Surrogate-model predictions

Within ML-estimated hybrid DFT (HSE06), a defect pair of a Sn substitutional on Hf and an interstitial Mn atom (Sn_{Hf}–Mnᵢ) in hafnium(IV) oxide (Pca2₁, orthorhombic) is found to have a binding energy (energy released on pairing) for Sn_{Hf}²⁻ + Mnᵢ⁰ ⇌ (Sn_{Hf}–Mnᵢ)²⁻ of 0.52 eV.

Zn on C's site next to interstitial C in 4H-SiC (P63mc) was studied in surrogate hybrid DFT (HSE06), where its binding energy (energy released on pairing) for Zn_{C}⁰ + Cᵢ²⁺ ⇌ (Zn_{C}–Cᵢ)²⁺ equals 3.33 eV.

Ca on Al's site next to Na on Al's site in theta-Al2O3 (C2/m) was studied in ML-predicted hybrid DFT (HSE06), where its binding energy (energy released on pairing) for Ca_{Al}¹⁻ + Na_{Al}¹⁻ ⇌ (Ca_{Al}–Na_{Al})²⁻ equals -0.03 eV.

A defect pair of an interstitial Cl atom and an interstitial vanadium atom in diamond cubic elemental silicon was studied in ML-hybrid DFT (HSE06), where its binding energy (energy released on pairing) for Clᵢ¹⁺ + vanadiumᵢ¹⁺ ⇌ (Clᵢ–vanadiumᵢ)²⁺ equals 0.53 eV.